compound	symmetry	case	method	result
Al3Ru2Zn	P6_3/mmc	-	ML-DFT (r2SCAN)	elastic shear modulus 91 GPa
CuMn4RhSi2	R-3m	(10-14) face	ML-DFT (r2SCAN)	work function 4.1 eV
Al3Co2PtZr3	P-62m	-	ML-DFT (r2SCAN)	bulk modulus 147 GPa
AgFeO4Se	P-1	-	ML-r2SCAN+U and HSE06	high-frequency dielectric constant 4.5